# Predictions of a model fitted to DFT for materials that may not exist (not simulated directly)

Calculations on Y(SiN2)F [Cmcm] with ML-DFT (r2SCAN) yield an elastic constant (C66) of 62.8 GPa.

With ML-r2SCAN shifted to the HSE06 gap with spin–orbit coupling, we obtain for Bi2GeS4 [C2/m] a direct absorption at 589 nm of 36.1 per μm.

With ML-hybrid DFT (HSE06), we obtain for Mg3Te4Zn [Pmn21] a birefringence of 0.022.

With ML-DFT (r2SCAN), we obtain for In3Ni8Y [R3m] a volume of 13.9 Å³ per atom.

With ML-r2SCAN+rVV10, we obtain for the (010) surface of AgScSi2Se6 [P-1] an estimated gap at face of 1.35 eV.

Calculations on FeRu2Zr2 [Fddd] with ML-DFT (r2SCAN) yield an interband ε2 (1.25 eV) of 35.7.

With ML-r2SCAN+rVV10 and r2SCAN, we obtain for Ta3Ag9Se8S4 [Fdd2] a hole Frohlich coupling of 0.49.

With ML-DFT (r2SCAN), we obtain for AuCl [I41/amd] a hole density of states mass of 0.87 m_e.